Among its properties, V$_3$Sc$_2$CdNaO$_{12}$ (space group #15) has an ML-estimated volume per atom of 13.50 Å³.
For CrGdCaO$_4$: ML-estimated mean atomic volume ≈ 12.00 Å³ per atom